Estimated by a model fitted to DFT

- cubic Yb(111)/A15 Nb₃Au(111): ML-estimated r2SCAN+rVV10 work of separation (WoS) 2.75 J m-2
- AgMg(110) on CeO2(111) (fluorite structure): ML-estimated r2SCAN+rVV10 (remark: this method failed a lab check: a work of adhesion's change between two substrates) interfacial cleavage energy 1.54 J m-2
- cubic ZrRu(110)/cubic ZnSe(110): ML-estimated r2SCAN+rVV10 (remark: this method failed a lab check: work of separation) work of separation (WoS) 2.16 J m-2
- I4/mcm Mo5Si3(100) on Fm-3m Pt(100): ML-estimated r2SCAN+rVV10 work of separation (WoS) 5.19 J m-2
- NaTl-type LiGa(111)/β′-TaRu(101): ML-estimated r2SCAN+rVV10 work of separation (WoS) 2.3 J m-2
- P63/mmc Ru(10-11) on C2/c BiO2(100): ML-estimated r2SCAN+rVV10 (remark: this method failed a lab check: work of separation) work of separation (WoS) 1.78 J m-2
- P63/mmc MoSe2(0001) on Pnnm OsP2(001): ML-estimated r2SCAN+rVV10 work of separation (WoS) 0.88 J m-2
- rock-salt ThSe(100)/tetragonal Sr₂TiO₄(001): ML-estimated r2SCAN+rVV10 (remark: this method failed a lab check: work of separation) work of separation (WoS) 0.91 J m-2